The following values are all machine-learning estimates of the named functional's results, rather than calculations or measurements. Some random noise has been added.

The binding energy of the complex (positive if bound) for neutral defects that surrogate HSE06 assigns to the bismuth-sulfur pair (BiGe–SGe) in α-Ge is 1.03 eV.
In the surrogate HSE06 description of the Sc-P pair (Sc_i–P_Si) in zinc-blende Si0.5Ge0.5 (compositionally ordered alloy), the pair binding energy for neutral defects (isolated defects minus complex) is about 0.73 eV.
Question: For the vacancy-centred P2V cluster in silicon-I with an extra B atom between lattice sites attached, what is the interstitial binding energy (relative to the existing neutral cluster and a distant neutral interstitial, positive if bound) in surrogate HSE06? Answer: about 5.9 eV.
For the association energy (positive = bound) for neutral defects of W on Ge's site next to interstitial Fe in zinc-blende SiGe (F-43m, an ordered alloy), surrogate HSE06 yields 2.0 eV.
The surrogate HSE06 functional places the binding energy (positive if they attract) (between neutral defects) for Re on Si's site next to interstitial Li in diamond cubic Si (Fd-3m) at about 1.4 eV.
Evaluating the binding energy (positive if they attract) (between neutral defects) for substitutional P on the Ge site next to substitutional B on the Si site in zincblende Si<sub>0.5</sub>Ge<sub>0.5</sub> (ordered alloy phase) with surrogate HSE06 gives 1.7 eV.
Surrogate HSE06 predicts the binding energy of the complex for neutral pair from neutral constituents (positive = bound) for the Sb–Mg complex (Sb_Ge–Mg_Ge) in zinc-blende Si0.5Ge0.5 (ordered mixed crystal) to be 1.45 eV.
With exchange and correlation described by surrogate HSE06, the association energy for neutral pair from neutral constituents (> 0 is attractive) for the W_Ge-P_Ge complex in zincblende SiGe (ordered alloy phase) is 1.4 eV.
What does surrogate HSE06 give for the complex binding energy (positive = bound) for neutral pair from neutral constituents of a defect pair of a Zn interstitial and an Ag interstitial in diamond cubic silicon (Fd3̄m, #227)? 0.9 eV.
Going by surrogate HSE06, the E_bind for neutral pair from neutral constituents (positive means attraction) for Pd on Ge's site next to Ru on Si's site in zinc-blende SiGe (F-43m, an ordered alloy) should be 0.3 eV.
Within surrogate HSE06, the binding energy (positive if they attract) (between neutral defects) for the Cr-Hf pair (Cr_i–Hf_i) in diamond-cubic germanium (Fd-3m, cubic) comes to 1.7 eV.
